{"compound": "CaMgHf2O6", "space_group": "R-3", "system": "(0001) surface plane", "method": "an ML model of the study of adsorption in HSE06 (starting from r2SCAN's structures)", "ΔE_F* (HSE06) [eV]": 2.21}